compound & space group & case & method & remark & result \\
\hline
Mg$_{2}$Zr$_{6}$N$_{9}$ & C2 & - & ML-DFT (r2SCAN) & - & ΔE$_{f}$ -1.7 eV atom⁻¹ \\
Fe$_{6}$Ga$_{2}$Ge & P$\bar{6}$2m & - & ML-DFT (r2SCAN) & - & plasma frequency 4.4 eV \\
YOF & P4/nmm & F vacancy & an ML model of the study of a defect (r2SCAN, against HSE06's band edges) & further charges may be stable & mid-gap defect formation energy in the most favourable chemical-potential limit -0.9 eV \\
PbGeO$_{3}$/NaSbO$_{3}$ heterojunction (substrate: LSAT(001)) & - & - & an ML model of a dielectric-dependent hybrid with spin–orbit coupling & this method failed a lab check & valence band step from NaSbO$_{3}$ to PbGeO$_{3}$ 1.8 eV \\
PbB$_{4}$O$_{7}$ & C2/c & - & ML-DFT (r2SCAN) & - & isotopically pure average lattice thermal conductivity at room temperature (r2SCAN, BTE) 8 W m-1 K-1 \\
DyNbO4 & I41/amd & Fe on Dy's site & ML-r2SCAN with HSE06 band edges & further charges may be stable; 4f levels left out & acceptor ionization energy (−1/0) 3.2 eV \\
Ca$_{2}$NiPt$_{4}$Zn$_{3}$ & P$\bar{4}$m2 & - & ML-DFT (r2SCAN) & - & predicted band gap 0.0 eV \\
Y$_{2}$Mg$_{3}$Rh$_{2}$ & Ama2 & - & ML-DFT (r2SCAN) & - & predicted band gap 0.0 eV \\
Mg$_{7}$Ga & I4/mmm & - & ML-DFT-PBEsol & - & resistivity ρ at 300 K 7 micro-ohm cm \\
NaScO$_{2}$(0001) (R$\bar{3}$m)/InP(110) (F$\bar{4}$3m) junction & - & - & ML-r2SCAN+rVV10 with HSE06 band edges & - & valence band step from InP to NaScO$_{2}$ 0.5 eV \\
Mg$_{2}$SbAl & P6$_{3}$/mmc & - & ML-DFT (r2SCAN) & without LO-TO splitting & ω$_{max}$(Γ) 315 1/cm \\
K$_{8}$CaTe$_{6}$ & I$\bar{4}$2m & - & ML-hybrid DFT (HSE06) & - & predicted band gap 1.1 eV \\
MnSiAsP & I2$_{1}$2$_{1}$2$_{1}$ & P vacancy (V$_\text{P}$) & ML-r2SCAN with HSE06 band edges & further charges may be stable & acceptor ionization energy (−1/0) 0.9 eV \\
C4Cs2F2N2O3 & P212121 & - & ML-r2SCAN+rVV10 & - & CBM effective mass 12 mₑ \\
Pb(100) (Fm$\bar{3}$m)/Cu$_{2}$HgSiTe$_{4}$(001) (I$\bar{4}$2m) interface & - & - & ML-r2SCAN+rVV10 with HSE06 band edges & this method failed a lab check & Schottky barrier to the conduction band 0.2 eV \\
Sc$_{2}$ZrC$_{2}$ & Immm & neutral C vacancy (V$_\text{C}$), C-rich & ML-DFT (r2SCAN) & - & E$_{f}$ 2.2 eV \\
Pt$_{2}$AsO$_{6}$ & P4$_{2}$/mnm & (100) slab & an ML model of the study of adsorption in HSE06+D4 (starting from r2SCAN's structures) & - & E$_{ads}$(O) from HSE06+D4 3.0 eV \\
Li$_{2}$Ba$_{2}$Bi$_{2}$WTeO$_{12}$ & P2/m & - & ML-DFT (r2SCAN) & - & ΔE$_{f}$ -2.1 eV atom⁻¹ \\
SiGeO$_{3}$ & Pm$\bar{3}$m & (211) slab, from the bulk band edges & ML-DFT (r2SCAN) & - & ionization potential 5.9 eV \\
Ag2PdF6 & P-31m & - & ML-DFT (r2SCAN) & - & CBM effective mass 2.7 mₑ \\
Cu(001) on top of Mo$_{2}$N(100) & - & - & ML-r2SCAN+rVV10 & this method failed a lab check & interface separation energy 3.1 J/m² \\
PrTaNbCr$_{2}$C & P4/mmm & (001) slab & ML-DFT-PBEsol & - & workfunction 2.4 eV \\
Fm-3m YH2(111) on Fm-3m CaS(100) & - & - & ML-r2SCAN+rVV10 & this method failed a lab check & work of separation per unit area 0.6 J/m² \\
amorphous S39Sb13Te26Ge22 & - & - & ML-r2SCAN+rVV10 & a learned potential made the glass & energy of formation ΔE$_{f}$ -0.1 eV atom⁻¹ \\
Mn10As12Ir5 & I4/m & (100) surface & ML-DFT (r2SCAN) & - & γ$_{surf}$ 0.9 J/m² \\
Ag$_{2}$MgSiS$_{4}$ & P$\bar{1}$ & ($\bar{1}$11) slab & ML-r2SCAN+rVV10 & - & ionization potential 5.9 eV \\
TiN(001) on top of ZnWO$_{4}$(010) & - & - & ML-r2SCAN+rVV10 & this method failed a lab check & interface separation energy 1.1 J/m² \\
amorphous ZrO$_{2}$-SrO (molar ratio 55:45) & - & - & ML-r2SCAN+rVV10 & a learned potential made the glass & energy of formation ΔE$_{f}$ -3.5 eV atom⁻¹ \\
BaSbCd$_{2}$O$_{6}$ & P4/mmm & barium–antimony anti-site defect pair, charge: 0 & ML-r2SCAN+U & - & ΔE for site exchange of a nearby atom pair 4.3 eV \\
Tl2F2 & P-62m & O on F's site & ML-r2SCAN with HSE06 band edges & further charges may be stable & acceptor ionization energy (−1/0) 1.1 eV \\
BaSr2Te3 & Immm & - & ML-r2SCAN+rVV10 & - & predicted band gap 2.0 eV \\